| Crystal | Symmetry | Method | Threshold energy for direct absorption of 1 per micrometer [eV] |
|---|---|---|---|
| CsReO4 | I41/a | ML-r2SCAN shifted to the HSE06 gap | 6.01 |
| C6H13SO3 | P-1 | ML-r2SCAN+rVV10 shifted to the HSE06 gap | 7.10 |